Q: What does ML-r2SCAN+rVV10 give for Ag8GaRh7S16 [No. 12]?
A: The average lattice thermal conductivity κL at 300 K without isotope scattering (Boltzmann transport equation, r2SCAN) is 3.5 W m⁻¹ K⁻¹.

Task: estimate the ML-DFT (r2SCAN) result for the (110) surface of In2PN [I-42d].
Answer: surface formation energy 0.95 J/m2